Neural-network predictions (not simulated directly):

We ran ML-r2SCAN+U on the (010) surface of Ni7SnTa16O48 [P-1] and found that its surface formation energy is 1.22 J m⁻².

When MgNi3 [Pm-3m] is calculated with ML-r2SCAN meta-GGA, the estimated bandgap energy is 0.00 eV.

We ran ML-r2SCAN+rVV10 on a-Zr–La–Ti–O (19.1 at.% Zr, 8.7 at.% La, 7 at.% Ti and 65.2 at.% O) (remark: a learned potential made the glass) and found that its mass density (ρ) is 5.44 g/cm³.

When magnesium vacancy diffusion in CdMg4S5 [I-4m2] (ion charge: 2, path: the easiest) is calculated with ML-r2SCAN on a learned potential's paths, the barrier height for migration is 0.94 eV.

We ran ML-G0W0 with spin-orbit coupling on Rb2Pt [Fm-3m] and found that its estimated bandgap energy is 2.47 eV.

We ran ML-r2SCAN meta-GGA on amorphous In37Cu37Sr26 oxide (remark: a learned potential made the glass) and found that its εs is 13.9.

When Cl2F4PuRb2 [C2/m] is calculated with ML-r2SCAN+rVV10, the me* is 33 mₑ.

We ran ML-r2SCAN+rVV10 with HSE06 band edges on Ti2CCl2/monolayer α-In2Se3 (octahedral In down) (remark: this method failed a lab check) and found that its n-type Schottky barrier is -0.15 eV.

We ran ML-r2SCAN+rVV10 on the (001) surface of Sr2AcBiO6 [P21/c] and found that its surface formation energy is 1.07 J m⁻².

When Si2N2O(110) on a Ba2ZnO3(010) substrate, fit 2 is calculated with ML-r2SCAN+rVV10 (remark: this method failed a lab check), the ideal work of separation is 1.68 J m⁻².

When NaSbO3/BaTiO3 (substrate: Y0.5Bi0.5ScO3(001)) is calculated with an ML model of a dielectric-dependent hybrid+SOC (remark: this method failed a lab check), the CBM of the second layer relative to the first layer is 1.09 eV.

When a (103)-oriented CdCrInS4 surface [Imma] is calculated with ML-r2SCAN meta-GGA, the ionization potential (IP) is 5.68 eV.

We ran ML-r2SCAN meta-GGA on Sc6FSb2 [P-62m] and found that its E_f is -1.13 eV atom⁻¹.

When a (112)-oriented Fe2HfNSi surface [Cmcm] is calculated with ML-r2SCAN meta-GGA, the surface formation energy is 1.80 J m⁻².

When Ba2BiK [P63/mmc] is calculated with ML-HSE06 hybrid DFT, the estimated bandgap energy is 0.00 eV.

When a-Al–Si–B–O–N (35.9 at.% Al, 4.4 at.% Si, 3.5 at.% B, 33.2 at.% O and 23.1 at.% N) is calculated with ML-r2SCAN+rVV10 (remark: a learned potential made the glass), the mass density (ρ) is 3.01 g/cm³.